Calculated results with some random noise added

compound	space group	case	functional	remark	result
h-BN	P63/mmc	Al on B's site next to C on N's site	approximate HSE	-	association energy ((Al_B–C_N) (q = 0) formed from Al_B (q = 0) + C_N (q = 0), positive = bound) -0.23 eV
quartz (silicon dioxide)	P3_221	arsenic–vacancy complex (As_Si–V_O)	approximate HSE	the host may rearrange around As_Si–v_O(+2); As_Si–v_O(+2) may not be converged; the host may rearrange around As_Si–v_O(+1)	(2+/+) double donor level above the valence band 0.37 eV
AlAs	F-43m	Zr migration by the vacancy mechanism, zinc-blende, on Al's site, paired with a vacancy of Al, charge -2	approximate r²SCAN	-	migration barrier for 3D percolation 1.7 eV
c-elemental silicon	-	carbon–carbon complex (C_Si–C_Si)	approximate HSE	-	(-/2-) double acceptor level above the valence band 1.61 eV